Estimates, from a fitted model

Columns: ML-estimated energy gap [eV]; ML-estimated Debye temperature [kelvins]
KPrSe1.5S0.5, 2.95, 237
N0.2O0.8, 4.18, 209
Al0.69In0.31P, 2.38, 420
CsHoZnTe2.85Se0.15, 1.72, 152
ZnLi2Ge4O10, 4.96, 467
BaAg2SnTe0.4Se3.6, 1.34, 160
Tl0.7Cu0.3Se, 0.76, 154
ZrS4Se, 1.54, 222
Sr0.2Eu0.8S, 1.81, 271
Ag2As4I6F7, 2.68, 143
WGd2Se3O12, 3.97, 306
ZnSrGeS4, 3.44, 287
LiAlS2 (lithium aluminum disulfide) (Pna21), 4.97, 425
CsGdSe2, 3.07, 195
Mn3Sb4S9, 1.33, 211
Tl2GeS3, 2.09, 145
Pb0.999Sr0.001CO3, 4.46, 270
InCuSe0.85S1.15, 1.21, 244
Rb3LaSe2Cl10, 2.66, 165
Eu3BeAg6P3Se13, 1.98, 176
ScNbZn2O6, 3.87, 507
FeGa2.7Al0.3, 0.39, 403
PbSn3Cd3Cs8O15, 2.75, 218
AsCl2.91Br0.09, 4.33, 148
LiSbCdSe3, 1.52, 187
Cr0.3Fe1.7Se3, 0.37, 296
Rb2Mn2PdCl8, 2.18, 179
TeO0.6Se1.4, 1.59, 170
Cu2.05Mn0.9702Co0.0098Sn0.99Se4, 1.24, 222
Ba3Sc2Sb4S16, 2.01, 227
TlKBr4, 2.48, 110
ZnK2GeSe4, 2.48, 196